Note: every value here is a machine-learned estimate of the named method's result; none was calculated or measured. Some random noise has been added.

We consider Cu(111)/Si-ended X1 oxyorthosilicate-type La2SiO5(010) with 7.3 atoms/nm² of H between film and substrate (remark: not checked against measurements), for which the ML-estimated r2SCAN film-substrate work of separation (including relaxation, with the impurity remaining on the surface where it is more stable) is 0.3 J/m2.
In the case of the AgMg(110)/baddeleyite-type ZrO2(111) stack with 14.2 atoms/nm² of B between the layers (remark: this method failed a lab check: a work of adhesion's change between two substrates), the relaxed work of separation from ML-estimated r2SCAN+rVV10 is about 0.8 J/m².
Modelling Cu(001) on TiSi-ended Mn5Si3-type Ti5Si3(10-11) with B impurities at 1.2e15 cm⁻² where the two meet (remark: this method has passed no lab check, and failed one on pairs that react) with ML-estimated r2SCAN+rVV10, one finds that the interfacial work of separation (both surfaces relaxed, impurity retained by the one that binds it more strongly) is 3.11 J/m2.
[ML-estimated r2SCAN+rVV10] The relaxed work of separation for Bi(0001) on MoN-ended MoN(11-20) (δ-MoN structure) with 0.71 ML of F trapped beneath the film (remark: this method has passed no lab check, and failed one on pairs that react) is about 0.4 J/m².
Here the film-substrate work of separation (including relaxation, with the impurity remaining on the surface where it is more stable) for ZnAl2O4(001) (spinel structure) covered first with an amount of Cl equivalent to 0.33 ML and then with Rh(001) (remark: this method failed a lab check: a work of adhesion's change between two substrates) is given by ML-estimated r2SCAN+rVV10 as about 0.3 J/m².
Entry for Ta(110) in contact with tetragonal zirconia-type HfO2(001) across an interface containing P at 1/2 monolayer coverage (remark: not checked against measurements): ML-estimated r2SCAN relaxed separation work = 0.18 J/m2.
Property: separation energy per unit area (after relaxation, impurity kept on the side that minimizes the energy); system: V(110) deposited over Al at a dose of 4.4e14 cm^-2 on PbF2(111) (fluorite structure) (remark: this method failed a lab check: a work of adhesion's change between two substrates); ML-estimated r2SCAN+rVV10 value: 1.71 J/m².
As for an overlayer of Cd(0001) on rock salt-type HfC(001) with Cl at 3.7 atoms per nm² at the buried interface (remark: this method has passed no lab check, and failed one on pairs that react), the relaxed work of separation (impurity left on the energetically preferred surface) with ML-estimated r2SCAN+rVV10 comes out at 1.1 J/m².
The work of separation (relaxed separated slabs minus the joined interface, per unit area, with the impurity on its preferred side) that ML-estimated r2SCAN+rVV10 assigns to Ag(111) on Ti5Si3(10-10) (Mn5Si3 structure) with 12.5 atoms/nm² of B trapped beneath the film (remark: this method has passed no lab check, and failed one on pairs that react) is 1.97 J/m².
For Pb(001) bonded to Sn-ended 211 MAX-type Zr2SnC(0001) with 2/3 ML of F in between (remark: this method has passed no lab check, and failed one on pairs that react), ML-estimated r2SCAN+rVV10 gives the interfacial work of separation (both surfaces relaxed, impurity retained by the one that binds it more strongly) as about 1.1 J/m².
